Machine-learning estimates, not calculations

Within ML-predicted HSE06, a complex of an interstitial N atom and a Li atom occupying a Mg lattice site in B1 MgO (remark: shallow levels aren't counted) is found to have a transition level ε(0/-1) measured from the VBM of 3.03 eV.

As on O's site next to Mo on La's site in hexagonal La2O3 (space group P-3m1) was studied in ML-predicted HSE06, where its binding energy (energy released on pairing) for As(O)[-1] + Mo(La)[-1] -> (As(O)–Mo(La))[-2] equals 1.36 eV.

A complex of a Se atom occupying an O lattice site and a Ba atom occupying a Hf lattice site in polar orthorhombic HfO2 (space group Pca2_1, no. 29) was studied in surrogate HSE06, where its binding energy (energy released on pairing) for Ba(Hf)[-2] + Se(O)[-2] -> (Ba(Hf)–Se(O))[-4] equals 0.32 eV.

A complex of an O atom occupying an As lattice site and a Ge atom occupying a Ga lattice site in zincblende GaAs (space group F-43m, no. 216) was studied in ML-estimated HSE06 (remark: shallow levels aren't counted), where its transition level ε(+2/0) measured from the VBM equals 0.33 eV.

A complex of a S atom occupying a N lattice site and a C atom occupying an Al lattice site in w-AlN was studied in estimated HSE06, where its binding energy (energy released on pairing) for C(Al)[-3] + S(N)[+1] -> (C(Al)–S(N))[-2] equals 3.73 eV.

A complex of a Ti atom occupying an In lattice site and a Cu atom occupying an In lattice site in bixbyite In2O3 was studied in ML-estimated HSE06, where its binding energy (energy released on pairing) for Cu(In)[-1] + Ti(In)[+1] -> (Cu(In)–Ti(In))[0] equals 0.6 eV.

Ru migration by the interstitial mechanism in TiO2 (space group I41/amd) (anatase, charge +3) was studied in ML-estimated r2SCAN, where its migration barrier equals 1.39 eV.

C on O's site next to Ga on Sn's site in rutile SnO2 (space group P42/mnm) was studied in estimated HSE06 (remark: shallow levels aren't counted), where its transition level ε(+3/+1) measured from the VBM equals 2.05 eV.

A complex of a Zn atom occupying a Si lattice site and a C atom occupying an O lattice site in α-quartz SiO2 was studied in ML-predicted HSE06, where its binding energy (energy released on pairing) for C(O)[0] + Zn(Si)[-2] -> (C(O)–Zn(Si))[-2] equals -0.08 eV.

Within ML-estimated HSE06, a complex of an interstitial H atom and an In atom occupying an Y lattice site in C-type Y2O3 (remark: shallow levels aren't counted) is found to have a transition level ε(-2/-3) measured down from the CBM of 0.05 eV.

Ti migration by the vacancy mechanism in SiC (space group P63mc) (4H, on Si's site, paired with a vacancy of Si, charge -1) was studied in ML-r2SCAN, where its migration barrier equals 4.12 eV.

Ru migration by the interstitial mechanism in ZnS (space group F-43m) (zinc-blende, charge +2) was studied in ML-estimated r2SCAN, where its migration barrier equals 1.32 eV.

Within ML-estimated r2SCAN, In(i) diffusion in garnet Al5Y3O12 (space group Ia-3d, no. 230) (singly positive) is found to have a migration barrier of 0.73 eV.

Ta on Zr's site next to Ta on Zr's site in monoclinic ZrO2 (space group P21/c) was studied in ML-estimated HSE06 (remark: shallow levels aren't counted), where its transition level ε(+1/0) measured from the VBM equals 4.52 eV.

Within ML-estimated HSE06, Ba on Si's site next to N on Si's site in zinc-blende SiGe (space group F-43m) (an ordered alloy) (remark: shallow levels aren't counted) is found to have a transition level ε(+1/0) measured from the VBM of 0.32 eV.

Within surrogate HSE06, the Ge–vacancy pair in c-Si is found to have a binding energy (energy released on pairing) for neutral pair from neutral constituents of 0.43 eV.

Within ML-estimated HSE06, a complex of an interstitial H atom and an Y atom occupying a Ga lattice site in wurtzite GaN (space group P6_3mc, no. 186) is found to have a binding energy (energy released on pairing) for Y(Ga)[0] + H(i)[+1] -> (Y(Ga)–H(i))[+1] of 0.54 eV.

Within ML-predicted HSE06, a complex of a Sn atom occupying an In lattice site and a N atom occupying a P lattice site in zincblende InP is found to have a binding energy (energy released on pairing) for N(P)[0] + Sn(In)[+1] -> (N(P)–Sn(In))[+1] of -0.08 eV.

Within ML-predicted HSE06, a complex of a Se interstitial and a W-site vacancy in 2H-WSe2 (space group P6_3/mmc, no. 194) (remark: shallow levels aren't counted) is found to have a transition level ε(0/-1) measured down from the CBM of 0.93 eV.

A complex of a W atom occupying an Al lattice site and a Be atom occupying an Al lattice site in sapphire (Al2O3) was studied in estimated HSE06, where its binding energy (energy released on pairing) for Be(Al)[-1] + W(Al)[-1] -> (Be(Al)–W(Al))[-2] equals -0.23 eV.

Within ML-HSE06, F on O's site next to Ti on Ge's site in alpha-quartz GeO2 (space group P3121) is found to have a binding energy (energy released on pairing) for neutral pair from neutral constituents of 0.34 eV.

C on Hf's site next to Na on Zr's site in HfZrO4 (space group Pc) (an ordered alloy) was studied in ML-HSE06, where its binding energy (energy released on pairing) for neutral pair from neutral constituents equals 1.74 eV.

Within estimated r2SCAN, Ti(i) diffusion in wurtzite ZnO (space group P6_3mc, no. 186) (singly positive) is found to have a migration barrier of 1.01 eV.

A complex of a S atom occupying an O lattice site and an Al atom occupying a Si lattice site in sinoite (Si2N2O) was studied in surrogate HSE06, where its binding energy (energy released on pairing) for Al(Si)[-1] + S(O)[+1] -> (Al(Si)–S(O))[0] equals 1.27 eV.